According to ML-r2SCAN, triclinic K2Mo4O13 has an effective mass (holes) of 11 m_0.
At the ML-r2SCAN level, Zn2MnTe3 in Cc shows an effective mass (holes) of 0.9 m_0.